Surrogate-model predictions for real and hypothetical materials (not calculations)

We ran ML-HSE06 + SOC on the GaAs/In0.3125Al0.5Ga0.1875P heterojunction, (001) orientation, at the in-plane lattice constant of GaAs0.125P0.875 (remark: this method failed a lab check) and found that its valence band step from In0.3125Al0.5Ga0.1875P to GaAs is 0.86 eV.
We ran ML-HSE06 + SOC on the In0.25Ga0.75As0.5Sb0.5/In0.4375Al0.5625As0.3125Sb0.6875 heterojunction, (001) orientation, at the in-plane lattice constant of InAs (remark: this method failed a lab check) and found that its valence band step from In0.4375Al0.5625As0.3125Sb0.6875 to In0.25Ga0.75As0.5Sb0.5 is 0.14 eV.
We ran ML-HSE06 + SOC on ZnSe/Al0.0625Ga0.9375As0.125P0.875 on MgSe(001) (remark: this method failed a lab check) and found that its valence band step from Al0.0625Ga0.9375As0.125P0.875 to ZnSe is -0.62 eV.
We ran ML-HSE06 + SOC on the AlAsSb (68.75% Sb)/InAlP (81.25% In) heterojunction, (001) orientation, at the in-plane lattice constant of InP (remark: this method failed a lab check) and found that its valence band step from In0.8125Al0.1875P to AlAs0.3125Sb0.6875 is 0.71 eV.
We ran ML-HSE06 + SOC on the InGaAs (50% In)/InGaSb (18.75% In) heterojunction, (110) orientation, at the in-plane lattice constant of GaSb (remark: this method failed a lab check) and found that its valence band step from In0.1875Ga0.8125Sb to In0.5Ga0.5As is -0.54 eV.
We ran ML-HSE06 + SOC on the In0.25Ga0.75As0.25P0.75/In0.8125Al0.1875As0.3125P0.6875 heterojunction, (001) orientation, at the in-plane lattice constant of GaAs (remark: this method failed a lab check) and found that its valence band step from In0.8125Al0.1875As0.3125P0.6875 to In0.25Ga0.75As0.25P0.75 is -0.07 eV.
When the AlGaSb (25% Al)/In0.6875Al0.3125As0.25P0.75 heterojunction, (001) orientation, at the in-plane lattice constant of InP is calculated with ML-HSE06 + SOC (remark: this method failed a lab check), the valence band step from In0.6875Al0.3125As0.25P0.75 to Al0.25Ga0.75Sb is 1.17 eV.
We ran ML-HSE06 + SOC on the InGaAs (31.25% In)/GaAs heterojunction, (001) orientation, at the in-plane lattice constant of InP (remark: this method failed a lab check) and found that its valence band step from GaAs to In0.3125Ga0.6875As is -0.10 eV.
When the In0.3125Al0.5Ga0.1875As/In0.75Al0.25As0.75P0.25 heterojunction, (001) orientation, at the in-plane lattice constant of InP is calculated with ML-HSE06 + SOC (remark: this method failed a lab check), the valence band step from In0.75Al0.25As0.75P0.25 to In0.3125Al0.5Ga0.1875As is -0.01 eV.
When In0.1875Al0.75Ga0.0625As/Al0.125Ga0.875Sb on GaAs(001) is calculated with ML-HSE06 + SOC (remark: this method failed a lab check), the valence band step from Al0.125Ga0.875Sb to In0.1875Al0.75Ga0.0625As is -1.45 eV.
When the MgS/InGaP (37.5% In) heterojunction, (001) orientation, at the in-plane lattice constant of GaAs is calculated with ML-HSE06 + SOC (remark: this method failed a lab check), the valence band step from In0.375Ga0.625P to MgS is -2.07 eV.
When the Al0.5Ga0.5As0.25Sb0.75/InAlAs (93.75% In) heterojunction, (001) orientation, at the in-plane lattice constant of InAs is calculated with ML-HSE06 + SOC (remark: this method failed a lab check), the valence band step from In0.9375Al0.0625As to Al0.5Ga0.5As0.25Sb0.75 is 0.34 eV.
We ran ML-HSE06 + SOC on the InAsP (87.5% P)/MgSSe (75% Se) heterojunction, (001) orientation, at the in-plane lattice constant of InP (remark: this method failed a lab check) and found that its valence band step from MgS0.25Se0.75 to InAs0.125P0.875 is 1.50 eV.
When the AlAs/Hg0.5625Zn0.3125Cd0.125S heterojunction, (001) orientation, at the in-plane lattice constant of GaP is calculated with ML-HSE06 + SOC (remark: this method failed a lab check), the valence band step from Hg0.5625Zn0.3125Cd0.125S to AlAs is 0.52 eV.
We ran ML-HSE06 + SOC on the InAlN (37.5% In)/AlGaN (62.5% Al) heterojunction, (0001) orientation, at the in-plane lattice constant of GaN (remark: this method failed a lab check) and found that its valence band step from Al0.625Ga0.375N to In0.375Al0.625N is 0.44 eV.
When the InAs0.1875P0.375Sb0.4375/GaAsSb (68.75% Sb) heterojunction, (001) orientation, at the in-plane lattice constant of In0.625Al0.375As is calculated with ML-HSE06 + SOC (remark: this method failed a lab check), the valence band step from GaAs0.3125Sb0.6875 to InAs0.1875P0.375Sb0.4375 is -0.04 eV.
When the InP/GaAsP (93.75% P) heterojunction, (001) orientation, at the in-plane lattice constant of GaSb is calculated with ML-HSE06 + SOC (remark: this method failed a lab check), the valence band step from GaAs0.0625P0.9375 to InP is -0.41 eV.
We ran ML-HSE06 + SOC on the Ge/AlAsP (93.75% P) heterojunction, (110) orientation, at the in-plane lattice constant of In0.875Al0.125P (remark: this method failed a lab check) and found that its valence band step from AlAs0.0625P0.9375 to Ge is 1.39 eV.
We ran ML-HSE06 + SOC on Hg0.4375Cd0.5625Se/Zn0.3125Mg0.6875Te on ZnTe(001) (remark: this method failed a lab check) and found that its valence band step from Zn0.3125Mg0.6875Te to Hg0.4375Cd0.5625Se is -0.14 eV.
When the AlGaSb (93.75% Al)/HgCdSe (43.75% Hg) heterojunction, (001) orientation, at the in-plane lattice constant of ZnTe is calculated with ML-HSE06 + SOC (remark: this method failed a lab check), the valence band step from Hg0.4375Cd0.5625Se to Al0.9375Ga0.0625Sb is 0.77 eV.
When the In0.875Ga0.125As0.3125P0.6875/In0.875Ga0.125As0.4375P0.5625 heterojunction, (001) orientation, at the in-plane lattice constant of InP is calculated with ML-HSE06 + SOC (remark: this method failed a lab check), the valence band step from In0.875Ga0.125As0.4375P0.5625 to In0.875Ga0.125As0.3125P0.6875 is -0.07 eV.
We ran ML-HSE06 + SOC on the In0.25Al0.5625Ga0.1875As/In0.25Al0.75As0.625Sb0.375 heterojunction, (001) orientation, at the in-plane lattice constant of InP (remark: this method failed a lab check) and found that its valence band step from In0.25Al0.75As0.625Sb0.375 to In0.25Al0.5625Ga0.1875As is -0.31 eV.
We ran ML-HSE06 + SOC on the In0.25Ga0.75As0.3125Sb0.6875/AlGaSb (31.25% Al) heterojunction, (001) orientation, at the in-plane lattice constant of AlSb (remark: this method failed a lab check) and found that its valence band step from Al0.3125Ga0.6875Sb to In0.25Ga0.75As0.3125Sb0.6875 is 0.08 eV.
When Al0.8125Ga0.1875P/Al0.375Ga0.625P on GaAs0.625Sb0.375(001) is calculated with ML-HSE06 + SOC (remark: this method failed a lab check), the valence band step from Al0.375Ga0.625P to Al0.8125Ga0.1875P is -0.26 eV.
We ran ML-HSE06 + SOC on the InGaP (25% In)/AlGaP (12.5% Al) heterojunction, (110) orientation, at the in-plane lattice constant of Ge (remark: this method failed a lab check) and found that its valence band step from Al0.125Ga0.875P to In0.25Ga0.75P is -0.01 eV.
When the InAlAs (87.5% In)/InAs0.3125P0.4375Sb0.25 heterojunction, (001) orientation, at the in-plane lattice constant of GaSb is calculated with ML-HSE06 + SOC (remark: this method failed a lab check), the valence band step from InAs0.3125P0.4375Sb0.25 to In0.875Al0.125As is -0.13 eV.
We ran ML-HSE06 + SOC on Al0.5625Ga0.4375Sb/InP0.375Sb0.625 on InP(110) (remark: this method failed a lab check) and found that its valence band step from InP0.375Sb0.625 to Al0.5625Ga0.4375Sb is -0.10 eV.
We ran ML-HSE06 + SOC on In0.1875Al0.1875Ga0.625Sb/Al0.25Ga0.75Sb on InP(001) (remark: this method failed a lab check) and found that its valence band step from Al0.25Ga0.75Sb to In0.1875Al0.1875Ga0.625Sb is 0.10 eV.
When the AlAsSb (43.75% Sb)/InAlP (62.5% In) heterojunction, (001) orientation, at the in-plane lattice constant of AlAs is calculated with ML-HSE06 + SOC (remark: this method failed a lab check), the valence band step from In0.625Al0.375P to AlAs0.5625Sb0.4375 is 0.80 eV.
We ran ML-HSE06 + SOC on the SiGe (15.625% Ge)/SiGe (37.5% Ge) heterojunction, (001) orientation, at the in-plane lattice constant of Si0.25Ge0.75 (remark: this method failed a lab check) and found that its valence band step from Si0.625Ge0.375 to Si0.84375Ge0.15625 is -0.10 eV.
When the InGaAs (12.5% In)/CdSTe (43.75% Te) heterojunction, (001) orientation, at the in-plane lattice constant of GaAs is calculated with ML-HSE06 + SOC (remark: this method failed a lab check), the valence band step from CdS0.5625Te0.4375 to In0.125Ga0.875As is 0.20 eV.
When the In0.25Ga0.75P0.375Sb0.625/InAlAs (68.75% In) heterojunction, (001) orientation, at the in-plane lattice constant of GaSb is calculated with ML-HSE06 + SOC (remark: this method failed a lab check), the valence band step from In0.6875Al0.3125As to In0.25Ga0.75P0.375Sb0.625 is 0.48 eV.